Values estimated by a neural network for real and hypothetical materials (not first-principles results)

Task: estimate the ML-HSE06 + spin-orbit coupling result for Zn0.6875Cd0.3125Se/Zn0.8125Cd0.1875S0.1875Se0.8125 on Zn0.875Cd0.125Se(001).
Answer: estimated band gap E$_{g}$ of Zn$_{0.6875}$Cd$_{0.3125}$Se 1.9 eV

Task: estimate the ML-HSE06 + spin-orbit coupling result for Si0.03125Ge0.875Sn0.09375/Si on GaAs(001).
Answer: estimated band gap E$_{g}$ of Si$_{0.03125}$Ge$_{0.875}$Sn$_{0.09375}$ 0.46 eV

Q: What does ML-HSE06 + spin-orbit coupling give for Zn0.0625Cd0.9375Te/CdS0.3125Te0.6875 on GaSb(110)?
A: The estimated band gap E$_{g}$ of Zn$_{0.0625}$Cd$_{0.9375}$Te is 1.2 eV.

Task: estimate the ML-HSE06 + spin-orbit coupling result for the Al$_{x}$Ga$_{1-x}$As (x = 0.125)/In$_{0.8125}$Ga$_{0.1875}$As$_{0.5}$P$_{0.5}$ heterojunction, strained to Si$_{0.25}$Ge$_{0.75}$ (001).
Answer: estimated band gap E$_{g}$ of Al$_{0.125}$Ga$_{0.875}$As 1.4 eV

Q: What does ML-HSE06 + spin-orbit coupling give for the In$_{x}$Al$_{1-x}$Sb (x = 0.0625)/In$_{x}$Ga$_{1-x}$As (x = 0.875) heterojunction, strained to InP (110)?
A: The estimated band gap E$_{g}$ of In$_{0.0625}$Al$_{0.9375}$Sb is 0.8 eV.

Task: estimate the ML-HSE06 + spin-orbit coupling result for the In$_{0.1875}$Al$_{0.0625}$Ga$_{0.75}$As/GaAs$_{1-x}$P$_{x}$ (x = 0.0625) heterojunction, strained to GaAs (001).
Answer: estimated band gap E$_{g}$ of In$_{0.1875}$Al$_{0.0625}$Ga$_{0.75}$As 1.1 eV

Task: estimate the ML-HSE06 + spin-orbit coupling result for the GaAs$_{1-x}$P$_{x}$ (x = 0.25)/In$_{x}$Al$_{1-x}$P (x = 0.625) heterojunction, strained to GaAs (001).
Answer: estimated band gap E$_{g}$ of GaAs$_{0.75}$P$_{0.25}$ 1.5 eV

Task: estimate the ML-HSE06 + spin-orbit coupling result for the In$_{x}$Al$_{1-x}$As (x = 0.125)/In$_{0.5}$Ga$_{0.5}$As$_{0.875}$P$_{0.125}$ heterojunction, strained to InP (001).
Answer: estimated band gap E$_{g}$ of In$_{0.125}$Al$_{0.875}$As 1.7 eV

Task: estimate the ML-HSE06 + spin-orbit coupling result for GaP/In0.5Ga0.5P on GaAs(001).
Answer: estimated band gap E$_{g}$ of GaP 1.6 eV

Q: What does ML-HSE06 + spin-orbit coupling give for In0.25Ga0.75Sb/InAs0.875Sb0.125 on GaSb(001)?
A: The estimated band gap E$_{g}$ of In$_{0.25}$Ga$_{0.75}$Sb is 0.40 eV.

Q: What does ML-HSE06 + spin-orbit coupling give for GaSb/Hg0.4375Zn0.5625Se0.8125Te0.1875 on GaP0.125Sb0.875(110)?
A: The estimated band gap E$_{g}$ of GaSb is 0.6 eV.

Task: estimate the ML-HSE06 + spin-orbit coupling result for the Al$_{0.75}$Ga$_{0.25}$As$_{0.25}$Sb$_{0.75}$/In$_{0.8125}$Ga$_{0.1875}$As$_{0.625}$Sb$_{0.375}$ heterojunction, strained to GaSb (110).
Answer: estimated band gap E$_{g}$ of Al$_{0.75}$Ga$_{0.25}$As$_{0.25}$Sb$_{0.75}$ 1.3 eV

Q: What does ML-HSE06 + spin-orbit coupling give for the Al$_{0.4375}$Ga$_{0.5625}$P$_{0.8125}$Sb$_{0.1875}$/Al$_{x}$Ga$_{1-x}$As (x = 0.4375) heterojunction, strained to GaAs (001)?
A: The estimated band gap E$_{g}$ of Al$_{0.4375}$Ga$_{0.5625}$P$_{0.8125}$Sb$_{0.1875}$ is 1.6 eV.

Task: estimate the ML-HSE06 + spin-orbit coupling result for the Hg$_{0.25}$Mg$_{0.75}$Se$_{0.6875}$Te$_{0.3125}$/In$_{0.0625}$Al$_{0.9375}$As$_{0.5625}$Sb$_{0.4375}$ heterojunction, strained to In$_{0.25}$Al$_{0.75}$As (001).
Answer: estimated band gap E$_{g}$ of Hg$_{0.25}$Mg$_{0.75}$Se$_{0.6875}$Te$_{0.3125}$ 1.6 eV

Q: What does ML-HSE06 + spin-orbit coupling give for the In$_{0.375}$Al$_{0.375}$Ga$_{0.25}$As/In$_{x}$Al$_{1-x}$As (x = 0.6875) heterojunction, strained to InP (001)?
A: The estimated band gap E$_{g}$ of In$_{0.375}$Al$_{0.375}$Ga$_{0.25}$As is 1.2 eV.

Task: estimate the ML-HSE06 + spin-orbit coupling result for the Hg$_{x}$Cd$_{1-x}$S (x = 0.5)/Cd$_{0.125}$Mg$_{0.875}$S$_{0.9375}$Se$_{0.0625}$ heterojunction, strained to In$_{0.125}$Ga$_{0.875}$As (001).
Answer: estimated band gap E$_{g}$ of Hg$_{0.5}$Cd$_{0.5}$S 1.1 eV

Task: estimate the ML-HSE06 + spin-orbit coupling result for In0.875Al0.125As/Hg0.1875Zn0.8125Se on Al0.9375Ga0.0625As(001).
Answer: estimated band gap E$_{g}$ of In$_{0.875}$Al$_{0.125}$As 0.6 eV

Task: estimate the ML-HSE06 + spin-orbit coupling result for the Mg$_{0.375}$Cd$_{0.125}$Zn$_{0.5}$O/HgO heterojunction, strained to GaN (10$\bar{1}$0).
Answer: estimated band gap E$_{g}$ of Mg$_{0.375}$Cd$_{0.125}$Zn$_{0.5}$O 2.9 eV

Q: What does ML-HSE06 + spin-orbit coupling give for the Ge/In$_{x}$Al$_{1-x}$As (x = 0.1875) heterojunction, strained to InP (001)?
A: The estimated band gap E$_{g}$ of Ge is 0.30 eV.

Q: What does ML-HSE06 + spin-orbit coupling give for ZnSe0.6875Te0.3125/Al0.6875Ga0.3125As on GaAs(001)?
A: The estimated band gap E$_{g}$ of ZnSe$_{0.6875}$Te$_{0.3125}$ is 1.8 eV.

Task: estimate the ML-HSE06 + spin-orbit coupling result for the Cd$_{x}$Mg$_{1-x}$Se (x = 0.0625)/In$_{0.3125}$Al$_{0.6875}$As$_{0.25}$Sb$_{0.75}$ heterojunction, strained to InAs (001).
Answer: estimated band gap E$_{g}$ of Cd$_{0.0625}$Mg$_{0.9375}$Se 3.0 eV

Task: estimate the ML-HSE06 + spin-orbit coupling result for the In$_{0.75}$Al$_{0.0625}$Ga$_{0.1875}$As/In$_{0.5}$Al$_{0.5}$As$_{0.5}$Sb$_{0.5}$ heterojunction, strained to In$_{0.6875}$Al$_{0.3125}$As (001).
Answer: estimated band gap E$_{g}$ of In$_{0.75}$Al$_{0.0625}$Ga$_{0.1875}$As 0.53 eV

Task: estimate the ML-HSE06 + spin-orbit coupling result for the In$_{x}$Ga$_{1-x}$As (x = 0.5625)/ZnSe heterojunction, strained to Ge (110).
Answer: estimated band gap E$_{g}$ of In$_{0.5625}$Ga$_{0.4375}$As 0.7 eV

Q: What does ML-HSE06 + spin-orbit coupling give for the Al$_{x}$Ga$_{1-x}$Sb (x = 0.125)/AlAs$_{1-x}$Sb$_{x}$ (x = 0.875) heterojunction, strained to In$_{0.75}$Ga$_{0.25}$As (001)?
A: The estimated band gap E$_{g}$ of Al$_{0.125}$Ga$_{0.875}$Sb is 0.8 eV.